Machine-learned estimates follow: all values approximate what the named method would give, and none is a calculation or measurement. Some random noise has been added.

The binding energy (positive if they attract) (between neutral defects) that ML-HSE06 hybrid DFT assigns to an interstitial zinc atom adjacent to an interstitial vanadium atom in c-BN is about 2.38 eV.
Checked the ML-HSE06 hybrid DFT association energy (isolated defects minus complex) for neutral pair from neutral constituents for the P-Mo pair (P_Sc–Mo_i) in C-type Sc2O3 and got about 1.7 eV.
According to ML-HSE06 hybrid DFT, the binding energy E_b (energy released on pairing) for neutral pair from neutral constituents for a substitutional sulfur impurity at the nitrogen site complexed with a substitutional cadmium impurity at the silicon site (SN–CdSi) in β-Si₃N₄ (#176) equals about 5.1 eV.
The predicted best-site segregation energy (interface minus semiconductor interior) for one Mn atom in an interstitial position where Sb meets Si (110) (remark: an idealized interface), using ML-r2SCAN meta-GGA, is 0.2 eV.
In the case of Ga at a site normally held by Ge placed at the Lu5Si3-on-Ge (100) interface (remark: an idealized interface), the best-site segregation energy (interface minus semiconductor interior) from ML-r2SCAN meta-GGA is -0.7 eV.
Checked the ML-r2SCAN meta-GGA segregation energy for interstitial H where a-Ho2Si2O7 meets Si (100) (remark: an idealized interface; a learned potential made the glass) and got about -1.94 eV.
